# Approximate values from a learned model

ML-DFT (r2SCAN) run on Mn2TiTe4 (C2/m, no. 12) finished: plasma frequency = 1.49 eV
an ML model of a dielectric-dependent hybrid + spin-orbit coupling run on β-Al0.25In0.5Ga1.25O3/β-In0.25Al0.75GaO3 heterojunction, (001) orientation, at the in-plane lattice constant of β-Al0.5In0.25Ga1.25O3 (remark: this method failed a lab check) finished: hole barrier from the first layer into the second layer = 0.20 eV
an ML model of the study of adsorption in HSE06+D4 (starting from r2SCAN's structures) run on Mg6N5(131) surface (C2/m, no. 12) finished: ΔE_Cl* (HSE06+D4) = -1.79 eV
ML-r2SCAN+rVV10 run on amorphous Ta58Te42 oxide (remark: a learned potential made the glass) finished: ρ = 6.65 g/cm^3